Approximate values: calculated results with some random noise added.

According to approximate HSE06, the pair binding energy (neutral pair from neutral constituents, > 0 is attractive) for Nb on Zr's site next to interstitial H in monoclinic ZrO2 (P21/c) equals 1.33 eV.
With approximate HSE06, the pair binding energy (neutral pair from neutral constituents, > 0 is attractive) for a nearest-neighbor V_O–Si_Ge pair in hexagonal germanium dioxide is about -1.48 eV.
[approximate HSE06] The pair binding energy (neutral pair from neutral constituents, > 0 is attractive) for a nearest-neighbor Fe_Ga–C_N pair in gallium nitride (GaN) is about 0.79 eV.
The approximate HSE06 pair binding energy (neutral pair from neutral constituents, > 0 is attractive) for a nearest-neighbor Zr_In–Zn_In pair in bixbyite indium oxide (Ia-3) is 2.3 eV.
With exchange and correlation described by approximate HSE06, the pair binding energy (neutral pair from neutral constituents, > 0 is attractive) for a nearest-neighbor F_S–Cl_S pair in molybdenite (molybdenum disulfide) (P63/mmc) is 0.27 eV.
What does approximate HSE06 give for the pair binding energy (neutral pair from neutral constituents, > 0 is attractive) of a nearest-neighbor Sc_Ga–As_N pair in gallium nitride (GaN)? -0.40 eV.
Here the pair binding energy (neutral pair from neutral constituents, > 0 is attractive) for a nearest-neighbor Si_As–Si_As pair in gallium arsenide (GaAs) is given by approximate HSE06 as about 0.25 eV.
Here the pair binding energy (neutral pair from neutral constituents, > 0 is attractive) for a nearest-neighbor Si_Hf–Ca_Hf pair in monoclinic hafnium oxide (remark: the host may rearrange around Ca_Hf–Si_Hf(0); the host may rearrange around Ca_Hf(0)) is given by approximate HSE06 as about 1.67 eV.
Based on approximate HSE06, the pair binding energy (neutral pair from neutral constituents, > 0 is attractive) for La on Zr's site next to W on Hf's site in HfZrO4 (Pc, an ordered alloy) is estimated at 3.08 eV.
Question: For a nearest-neighbor Zn_Ga–Hf_Ga pair in beta-gallium oxide (C2/m), what is the pair binding energy (neutral pair from neutral constituents, > 0 is attractive) in approximate HSE06? Answer: 3.26 eV.
The value we adopt for the approximate HSE06 pair binding energy (neutral pair from neutral constituents, > 0 is attractive) of a nearest-neighbor Sb_Si–P_Si pair in zinc-blende SiGe (chemically ordered alloy) (remark: P_Si(+1) can rearrange into a lower defect) is -0.3 eV.
Density functional theory with approximate HSE06 puts the pair binding energy (neutral pair from neutral constituents, > 0 is attractive) for a nearest-neighbor Zr_Al–Ti_Al pair in aluminum nitride (AlN) at 0.48 eV.
The approximate HSE06 pair binding energy (neutral pair from neutral constituents, > 0 is attractive) for a nearest-neighbor Li_Zn–In_Zn pair in zinc oxide (ZnO) (remark: a level of Li_Zn(0) may be missing; Li_Zn probably holds its hole too weakly here) is 2.8 eV.
The approximate HSE06 number for the pair binding energy (neutral pair from neutral constituents, > 0 is attractive) of a nearest-neighbor Y_Hf–C_O pair in hafnium oxide (HfO2) (Pca21) is 2.87 eV.
In the approximate HSE06 description of a nearest-neighbor C_Si–Al_Si pair in β-silicon nitride, the pair binding energy (neutral pair from neutral constituents, > 0 is attractive) is about 1.56 eV.
System: a nearest-neighbor H_i–Zn_Ga pair in IGZO (InGaZnO4) (P2/m, chemically ordered alloy); functional: approximate HSE06; pair binding energy (neutral pair from neutral constituents, > 0 is attractive): 2.6 eV.
Using approximate HSE06, we find that the pair binding energy (neutral pair from neutral constituents, > 0 is attractive) for As on Si's site next to Ti on Si's site in 4H-SiC (P63mc) is 0.80 eV.
Q: What is the approximate HSE06 pair binding energy (neutral pair from neutral constituents, > 0 is attractive) for a nearest-neighbor N_B–Al_B pair in h-boron nitride (P63/mmc)? A: 0.2 eV.
